Machine-learning estimates, not calculations

Within ML-r2SCAN+rVV10, Fm-3m Ni(110) on Fm-3m GeTe(100) (remark: this method failed a lab check: work of separation) is found to have a work of separation of 2.61 J m⁻². Within ML-r2SCAN+rVV10, P42/mnm FeF2(001) on Fm-3m LuN(100) is found to have a work of separation of 2.17 J m⁻². Fm-3m Ag(111) on P43212 ZnP2(001) was studied in ML-r2SCAN+rVV10 (remark: this method failed a lab check: work of separation), where its work of separation equals 1.14 J m⁻². Within ML-r2SCAN+rVV10, TiB(101) grown on RbI(110) (remark: this method failed a lab check: work of separation) is found to have a work of separation of 1.02 J m⁻². P-6m2 WN(10-10) on P63/mmc WS2(0001) was studied in ML-r2SCAN+rVV10 (remark: this method failed a lab check: work of separation), where its work of separation equals 0.45 J m⁻². Within ML-r2SCAN+rVV10, LaSb(100) grown on rhombohedral LaAlO3(01-12) (remark: this method failed a lab check: work of separation) is found to have a work of separation of 0.96 J m⁻². Within ML-r2SCAN+rVV10, CoAl(110) in contact with N-ended tungsten carbide-structured TaN(10−12) (remark: this method has passed no lab check, and failed one on pairs that react) is found to have a work of separation of 2.43 J m⁻². V5Si3(110) grown on CoSn(0001) was studied in ML-r2SCAN+rVV10, where its work of separation equals 4.72 J m⁻². Within ML-r2SCAN+rVV10, Nb5Se4(100) grown on ScPt3(110) is found to have a work of separation of 1.81 J m⁻². Within ML-r2SCAN+rVV10, FePt(100) grown on Cu(111) is found to have a work of separation of 3.44 J m⁻². Within ML-r2SCAN+rVV10, Sr(001) in contact with LiYF4(101) (remark: this method failed a lab check: a work of adhesion's change between two substrates) is found to have a work of separation of 0.49 J m⁻². Within ML-r2SCAN+rVV10, MgAu(100) grown on TaN(11-20) (P-62m) is found to have a work of separation of 2.45 J m⁻². Sr(10-10) grown on Cu3Sn(021) was studied in ML-r2SCAN+rVV10, where its work of separation equals 1.85 J m⁻². Within ML-r2SCAN+rVV10, ZrGe(010) grown on rhombohedral GeTe(11-20) (remark: this method failed a lab check: work of separation) is found to have a work of separation of 1.69 J m⁻². Ni2Ge(001) grown on Ta5Ge3(110) was studied in ML-r2SCAN+rVV10, where its work of separation equals 4.49 J m⁻². Within ML-r2SCAN+rVV10, CaAg(010) grown on SrSn(010) is found to have a work of separation of 0.92 J m⁻². Within ML-r2SCAN+rVV10, Mg(0001) grown on SrAl4O7(110) (remark: this method failed a lab check: work of separation) is found to have a work of separation of 1.23 J m⁻². Within ML-r2SCAN+rVV10, I4/mmm Ba2SnO4(001) on F-43m BeSe(100) is found to have a work of separation of 1.16 J m⁻². Within ML-r2SCAN+rVV10, PdCoO2(0001) grown on Ge2Sb2Te5(0001) (remark: this method failed a lab check: work of separation) is found to have a work of separation of 2.43 J m⁻². Within ML-r2SCAN+rVV10, Fm-3m LaMg3(100) on P6/mmm YB2(10-11) is found to have a work of separation of 1.94 J m⁻². ThRh3(100) grown on rhombohedral GeTe(11-20) was studied in ML-r2SCAN+rVV10 (remark: this method failed a lab check: work of separation), where its work of separation equals 3.61 J m⁻². Within ML-r2SCAN+rVV10, Fm-3m RbF(100) on I4/mmm Sm2O2Te(103) is found to have a work of separation of 0.54 J m⁻². I4/mmm NbGa3(001) on Fm-3m LiF(100) was studied in ML-r2SCAN+rVV10 (remark: this method failed a lab check: work of separation), where its work of separation equals 0.75 J m⁻². Within ML-r2SCAN+rVV10, TbMg(110) grown on Mo(110) is found to have a work of separation of 3.03 J m⁻².